# Estimates from a network trained on simulations for materials that may not exist (not first-principles results)

When RbGa2P5O16 (Pc) is calculated with ML-r2SCAN, the hole mass is 12.0 m_0.

We ran ML-r2SCAN on cesium nitrate (I4/mcm) and found that its hole mass is 7.9 m_0.

When Y11Ga20AlO48 (P4_122) is calculated with ML-r2SCAN, the hole mass is 6.0 m_0.

When Hf2Rh2BiAs (Pm) is calculated with ML-r2SCAN, the hole mass is 0.42 m_0.